ML estimates for known or invented materials (not calculations).

B4Te3 [Pnnm, No. 58] by ML-r2SCAN+rVV10 and r2SCAN -> total infrared intensity 966 km/mol
WMnSr2O6 [P21/c, No. 14] by ML-r2SCAN+U and HSE06 -> total infrared intensity 10350 km/mol
Sr3CaO4 [Pm-3m] by ML-r2SCAN meta-GGA -> total infrared intensity 5215 km/mol
Cs2TeF6 [Fm-3m] by ML-r2SCAN+rVV10 and r2SCAN -> total infrared intensity 2047 km/mol